Surrogate-model predictions

The nearest-neighbour pair of B substituting for Hf and a single Zr atom replacing Hf in monoclinic HfO2 was studied in estimated HSE06, where its Fermi-level-dependent binding energy at the host's own trapped hole's level equals 0.08 eV. Within estimated HSE06, a vacant C site and Ba substituting for C side by side in 3C-SiC is found to have a pair binding energy (Ba_C(-1) + v_C(0) → Ba_C–v_C(-1)) of 3.22 eV.